Machine-learning estimates, not calculations

formula & symmetry & system & method & remark & result \\
\hline
hexagonal La2O3 & - & Mg on La's site next to Te on O's site & surrogate HSE06 & - & binding energy (positive if they attract) (Mg_La(-1) + Te_O(0) → Mg_La–Te_O(-1)) 1.11 eV \\
HfO2 & Pca21 & Sn atom occupying a Hf site beside substitutional Lu on the Hf sublattice & ML-HSE06 & - & binding energy (positive if they attract) (Lu_Hf(0) + Sn_Hf(0) → Lu_Hf–Sn_Hf(0)) 0.14 eV \\
YOF & - & diffusing Nb interstitials carrying total charge +3, rhombohedral & ML-estimated r2SCAN & - & migration barrier 1.97 eV \\
4H-SiC & - & complex of a Cl_C substitution and a Sc_Si substitution & surrogate HSE06 & - & binding energy when E_F lies at mid-gap 2.28 eV \\
sinoite (Si$_{2}$N$_{2}$O) & - & defect pair of an O vacancy and a vanadium interstitial & ML-HSE & shallow levels aren't counted & transition level above valence band (+1/0) 3.95 eV \\
bixbyite In2O3 & - & complex of Al substituting for In and a Ni_In substitution & estimated HSE06 & shallow levels aren't counted & E(+2/+1) − E_VBM 0.41 eV \\
C & Fd-3m & vacancy-mediated cadmium diffusion, diamond-cubic, on C's site, paired with a vacancy of C, charge +2 & ML-estimated HSE06 & - & migration barrier 8.64 eV \\
β-Si3N4 & P63/m & first-neighbour pair formed by substitutional Se on the N site and B occupying one Si site & surrogate HSE06 & shallow levels aren't counted & distance of the +1/0 level below the conduction band 5.61 eV \\
HfZrO4 & Pc & one K atom in place of a host Hf atom in the first coordination shell of an extra H atom between lattice sites, an ordered alloy & ML-estimated HSE06 & shallow levels aren't counted & +2/+1 level below the conduction band minimum 4.7 eV \\
α-quartz GeO2 & - & In on Ge's site next to interstitial Na & ML-HSE06 & shallow levels aren't counted & +1/0 charge-state transition energy above the VBM 0.62 eV \\
Ga2O3 & C2/m & interstitial Ta diffusion, β-phase, charge +2 & ML-estimated HSE06 & - & migration barrier 1.2 eV \\
zinc-blende GaAs & - & Ca_Ga-Cl_As pair & ML-predicted HSE06 & shallow levels aren't counted & E_C − ε(+1/-1) 0.1 eV \\
silicon & - & Ge_Si-P_Si complex & ML-predicted HSE06 & - & energy gain upon Ge_Si(0) + P_Si(+1) → Ge_Si–P_Si(+1) -0.01 eV \\
SnO2 & P42/mnm & Lu migration by the vacancy mechanism, rutile, on Sn's site, paired with a vacancy of Sn, charge -5 & ML-r2SCAN & - & energy barrier for diffusion (excluding formation) 3.03 eV \\
wurtzite ZnO & P63mc & nearest-neighbour pair of Ba at a site normally held by Zn and Ta at a site normally held by Zn & estimated HSE06 & - & binding energy (positive if they attract) (Ba_Zn(0) + Ta_Zn(+1) → Ba_Zn–Ta_Zn(+1)) 0.07 eV \\
2H-WSe2 & - & complex of the F_i defect and one Mn atom in an interstitial position at nearest-neighbour separation & ML-HSE06 & shallow levels aren't counted & transition level below conduction band (+2/+1) 0.96 eV \\
zinc-blende SiGe & F-43m & nearest-neighbor pair of an O_Ge substitution and a C_Si substitution, an ordered alloy & surrogate HSE06 & - & binding energy of the +2 complex 0.58 eV \\
bixbyite Y2O3 & - & substitutional Sc on the Y sublattice beside substitutional Fe on the Y sublattice & ML-HSE06 & - & complex binding energy with E_F at the conduction band's bottom -0.12 eV \\
zinc-blende ZnSe & F-43m & Al on Zn's site next to interstitial N & surrogate HSE06 & - & binding energy (positive if they attract) (Al_Zn(+1) + N_i(0) → Al_Zn–N_i(+1)) 0.38 eV \\
crystalline InGaZnO4, with Ga and Zn ordered in rows & - & Nb atom occupying a Ga site beside Ge substituting for Zn & ML-predicted HSE06 & - & complex binding energy for total charge +4 -1.09 eV \\
fcc Ir & - & vacancy-assisted Na on Ir sites (with V_Ir) & ML-estimated r2SCAN & - & activation energy for migration 2.57 eV \\
zinc-blende BAs & - & Cd_B-Si_As complex & ML-HSE06 & - & binding energy (positive if they attract) (Fermi level at the conduction band's bottom) -0.68 eV \\
rutile TiO2 & P42/mnm & Be_Ti-Be_i pair & ML-estimated HSE06 & shallow levels aren't counted & thermodynamic charge transition level (+2/0) from the valence band 0.59 eV \\
diamond-cubic Ge & Fd-3m & Te at a site normally held by Ge immediately neighbouring the P-on-Ge substitution & ML-predicted HSE06 & - & energy gain upon P_Ge(+1) + Te_Ge(+2) + e⁻ → P_Ge–Te_Ge(+2) -0.26 eV \\